## orthorhombic HfMgNiGe2 in Cmmm, #65
ML-r2SCAN meta-GGA results
bulk resistivity at room temperature: 29 uOhm cm

## rhombohedral Sr2In2Ag15 in R-3m, #166
ML-r2SCAN meta-GGA results
bulk resistivity at room temperature: 14 uOhm cm

## trigonal AgPd2Te3 in P-3m1, #164
ML-PBEsol + spin-orbit coupling results
bulk resistivity at room temperature: 63 uOhm cm

## trigonal Hf2Ni in P3, #143
ML-PBEsol + spin-orbit coupling results
bulk resistivity at room temperature: 182 uOhm cm

## tetragonal TcCoAl in I4mm, #107
ML-r2SCAN meta-GGA results
bulk resistivity at room temperature: 22 uOhm cm

## Zr3Te in P42/n
ML-DFT (PBEsol) results
bulk resistivity at room temperature: 192 uOhm cm

## orthorhombic Mg4Ni8Ge4AsP3 in Cmmm, #65
ML-r2SCAN meta-GGA results
bulk resistivity at room temperature: 28 uOhm cm

## orthorhombic ZrSn6Pt2Au3 in Pmmn, #59
ML-DFT (PBEsol) results
bulk resistivity at room temperature: 31 uOhm cm

## LaSn2Ir6W2 in P63/mmc
ML-r2SCAN meta-GGA results
bulk resistivity at room temperature: 60 uOhm cm

## AlGe in Amm2
ML-r2SCAN meta-GGA results
bulk resistivity at room temperature: 16 uOhm cm

## tetragonal Pm2Zn2InGa2Rh in P4mm, #99
ML-r2SCAN meta-GGA results
bulk resistivity at room temperature: 32 uOhm cm

## Ti36As3Ir9Pt4Rh14 in Amm2
ML-r2SCAN meta-GGA results
bulk resistivity at room temperature: 72 uOhm cm

## orthorhombic Hf2ZrSc2Ni3P6 in Pnma, #62
ML-DFT (PBEsol) results
bulk resistivity at room temperature: 61 uOhm cm

## monoclinic Ca5Sc3Zn2 in Pm, #6
ML-r2SCAN meta-GGA results
bulk resistivity at room temperature: 111 uOhm cm

## hexagonal Ho2CTe in P63/mmc, #194
ML-r2SCAN meta-GGA results
bulk resistivity at room temperature: 62 uOhm cm

## cubic LiDy6S8 in Fm-3m, #225
ML-PBEsol + spin-orbit coupling results
bulk resistivity at room temperature: 23 uOhm cm

## rhombohedral LiPd2Cu2 in R-3m, #166
ML-r2SCAN meta-GGA results
bulk resistivity at room temperature: 4.0 uOhm cm

## Sc4CS3 in Cmmm
ML-r2SCAN meta-GGA results
bulk resistivity at room temperature: 24 uOhm cm

## rhombohedral PrSc7O4 in R3m, #160
ML-r2SCAN meta-GGA results
bulk resistivity at room temperature: 117 uOhm cm

## hexagonal Zr2TiB6 in P6/mmm, #191
ML-DFT (PBEsol) results
bulk resistivity at room temperature: 6 uOhm cm

## trigonal Li2Ni3Rh4 in P-3m1, #164
ML-r2SCAN meta-GGA results
bulk resistivity at room temperature: 12 uOhm cm

## cubic Ba12Al5In15 in Fm-3m, #225
ML-r2SCAN meta-GGA results
bulk resistivity at room temperature: 152 uOhm cm

## Fe8ON7 in Fm-3m
ML-r2SCAN meta-GGA results
bulk resistivity at room temperature: 77 uOhm cm

## orthorhombic MgRhN in Pnma, #62
ML-r2SCAN meta-GGA results
bulk resistivity at room temperature: 21 uOhm cm

## trigonal Sc9Tl3C2 in P-3m1, #164
ML-r2SCAN meta-GGA results
bulk resistivity at room temperature: 69 uOhm cm

## ThCr2Si2-type SrRh2As2
ML-r2SCAN meta-GGA results
bulk resistivity at room temperature: 53 uOhm cm

## tetragonal Sc3Ru2Ge in P4/mmm, #123
ML-r2SCAN meta-GGA results
bulk resistivity at room temperature: 11 uOhm cm

## Rh2AuBi2 in P4/mbm
ML-r2SCAN meta-GGA results
bulk resistivity at room temperature: 51 uOhm cm

## orthorhombic Sc2VN3 in Cmcm, #63
ML-r2SCAN meta-GGA results
bulk resistivity at room temperature: 46 uOhm cm

## monoclinic Sc3ZrN in P2/m, #10
ML-r2SCAN meta-GGA results
bulk resistivity at room temperature: 91 uOhm cm

## La2FeGe3 in Fmmm
ML-r2SCAN meta-GGA results
bulk resistivity at room temperature: 121 uOhm cm

## tetragonal PdAl3 in I4/mmm, #139
ML-DFT (PBEsol) results
bulk resistivity at room temperature: 10 uOhm cm